Surrogate-model predictions

Task: estimate the estimated r²SCAN+rVV10 result for loellingite FeAs2 (010) on cubic Si (110).
Answer: W_sep 2.44 J/m²

Q: What does estimated r²SCAN+rVV10 give for hexagonal SrPd5 (0001) on cubic Li3Sb (111) (remark: this method failed a lab check: work of separation)?
A: The W_sep is 2.1 J/m².

Task: estimate the estimated r²SCAN+rVV10 result for D03 LaMg3 (100) on fcc Al (111).
Answer: W_sep 1.83 J/m²

Task: estimate the estimated r²SCAN+rVV10 result for bcc Li (110) on δ-Ni2Si (100).
Answer: W_sep 2.31 J/m²

Q: What does estimated r²SCAN+rVV10 give for MAX-phase Ti2AlN (0001) on orthorhombic RuP2 (010) (remark: this method failed a lab check: work of separation)?
A: The W_sep is 5.33 J/m².

Task: estimate the estimated r²SCAN+rVV10 result for cubic DyH2 (111) on hexagonal K3Bi (0001) (remark: this method failed a lab check: work of separation).
Answer: W_sep 0.51 J/m²

Q: What does estimated r²SCAN+rVV10 give for the AgMg (110)/Ta-terminated ε-TaN-type TaN (0001) interface (remark: this method has passed no lab check, and failed one on pairs that react)?
A: The W_sep is 3.62 J/m².

Q: What does estimated r²SCAN+rVV10 give for fcc Al (100) on rhombohedral NaInSe2 (11-20) (remark: this method failed a lab check: work of separation)?
A: The W_sep is 0.88 J/m².

Task: estimate the estimated r²SCAN+rVV10 result for cubic TiC (100) on hexagonal PtSb (10-11).
Answer: W_sep 2.09 J/m²

Task: estimate the estimated r²SCAN+rVV10 result for cubic TiN (100) on rhombohedral KErS2 (10-11) (remark: this method failed a lab check: work of separation).
Answer: W_sep 0.51 J/m²

Q: What does estimated r²SCAN+rVV10 give for TiSi2 (001) [Cmcm] on cubic SrF2 (110) (remark: this method failed a lab check: work of separation)?
A: The W_sep is 0.58 J/m².

Task: estimate the estimated r²SCAN+rVV10 result for cubic ZrB12 (110) on cubic ScPdSb (110) (remark: this method failed a lab check: work of separation).
Answer: W_sep 2.72 J/m²